Predictions of a model fitted to DFT for materials that may not exist (not simulated directly):

With ML-DFT (r2SCAN), we obtain for a BaSi6 contact on Si(001), with interfacial Te an interface energy of 0.08 J/m². Calculations on a t-HfO2(100)/InAs(110) stack with ML-r2SCAN+rVV10 (remark: this method failed a lab check) yield a work of separation of 0.78 J/m². With ML-DFT (r2SCAN), we obtain for amorphous Mo74La18Ba8 (remark: a learned potential made the glass) a density of 7.95 g/cm³. Calculations on the junction between InxGa1−xN (x = 0.25) and AlxGa1−xN (x = 0.9375), strained to Al0.75Ga0.25N (0001) with ML-HSE06 with spin–orbit coupling (remark: this method failed a lab check) yield a hole barrier from the first layer into the second of 1.07 eV. With ML-r2SCAN+rVV10, we obtain for the (Ge_Ga + Ga_Ge) defect complex in GaGeTe3 in No. 148 (charge: 0) an energy to exchange two nearby atoms of 1.00 eV. With ML-DFT (r2SCAN), we obtain for a neutral O vacancy in PbGa12O19 in P63/mmc (O-rich) a formation energy of 4.48 eV. With ML-r2SCAN+rVV10, we obtain for Mg6GeSe8 in Fm-3m a bulk modulus of 60 GPa. Calculations on Cr2LuO8Rb(10-12) surface in No. 164 with ML-DFT (r2SCAN) yield a surface energy of 0.33 J/m². With ML-r2SCAN+rVV10, we obtain for I4/mmm K2MgH4(001) on I41/amd TiO2(101) (remark: this method failed a lab check) a work of separation of 0.49 J/m². Calculations on LiNiZnGaTe4 in I-4 with ML-HSE06+D3 yield an estimated band gap of 1.34 eV. With ML-r2SCAN with HSE06's shift, we obtain for amorphous Sn16Se48Te36 (remark: a learned potential made the glass; this method failed a lab check) an estimated Tauc gap of 0.83 eV. Calculations on NiP3Sr in No. 164 with ML-DFT (r2SCAN) yield a shear modulus of 40.7 GPa. Calculations on a SnSe2(0001)/rhombohedral Al2O3(0001) stack with ML-r2SCAN+rVV10 (remark: this method failed a lab check) yield a work of separation of 0.45 J/m². With ML-r2SCAN+rVV10 with HSE06 band edges, we obtain for monolayer GaTe on Tl(0001) (remark: this method failed a lab check) an electron barrier of 0.34 eV. With ML-DFT (r2SCAN), we obtain for AlMgRhTi in No. 216 a shear modulus of 71 GPa. Calculations on Li2SnSe3 in C2/m with ML-DFT (r2SCAN) yield an electronic permittivity by r2SCAN of 7.70. Calculations on Ti_Mn in CsMn2Mo2Nb2O18Tl in No. 15 (defect formation energy minimized over growth conditions) with ML-r2SCAN with HSE06 band edges (remark: further charges may be stable) yield a formation energy with Fermi level in mid gap of 0.63 eV. With ML-DFT (r2SCAN), we obtain for a W5Si3 contact on Si(111), with interfacial Au an interface energy of 1.28 J/m². With ML-r2SCAN+rVV10, we obtain for Cu3Au(111) on Ti2N(101) (remark: this method failed a lab check) a work of separation of 2.83 J/m². Calculations on Hf2Se11Sn12Te3 in No. 8 with ML-r2SCAN+D4 yield an estimated band gap of 0.20 eV. With ML-HSE06 with spin–orbit coupling, we obtain for the junction between Si1−xGex (x = 0.53125) and MgS, strained to GaAs (001) (remark: this method failed a lab check) an electron barrier from the first layer into the second of 0.57 eV. With ML-r2SCAN+rVV10, we obtain for Bi21In8Se45Zr in No. 166 an estimated band gap of 0.00 eV. With ML-r2SCAN+rVV10, quasi-harmonic to first order, we obtain for sodium yttrium sulfide in No. 166 a mean linear thermal expansion at 300 K by r2SCAN of 16.8 10⁻⁶/K. With ML-DFT (r2SCAN), we obtain for Al3Ge3Mn16 in No. 166 a shear modulus of 54 GPa. With ML-r2SCAN+rVV10 with HSE06 band edges, we obtain for 1L-MoTe2/PtTe (remark: this method failed a lab check) an electron barrier of 0.96 eV. With ML-r2SCAN+rVV10, we obtain for CdSb2PtAu2Cl18 in Imm2 an electron effective mass of 1.59 electron masses. With ML-r2SCAN+rVV10, we obtain for a Cu(111)/MgAs4(100) stack (remark: this method failed a lab check) a work of separation of 1.37 J/m². Calculations on the junction between La0.5Bi0.5Al0.25Sc0.75O3 and NaNbO3, strained to CaHfO3 (001) with an ML model of a dielectric-dependent hybrid with spin–orbit coupling (remark: this method failed a lab check) yield a hole barrier from the first layer into the second of 0.60 eV. With ML-DFT (r2SCAN), we obtain for Ag3O2Rb in No. 72 a hole mass of 1.11 m_e. Calculations on YPu2BeC4N9 in P-1 with ML-DFT (r2SCAN) yield a formation energy of -0.82 eV per atom. With ML-HSE06 on a learned potential's paths, we obtain for interstitial Al diffusion in AlIn7N8 in No. 216 (ion charge: 3, path: the easiest) a migration barrier of 2.15 eV. With ML-HSE06 with spin–orbit coupling, we obtain for the junction between AlxGa1−xN (x = 0.9375) and In0.0625Al0.3125Ga0.625N, strained to GaN (0001) (remark: this method failed a lab check) an electron barrier from the first layer into the second of -1.08 eV.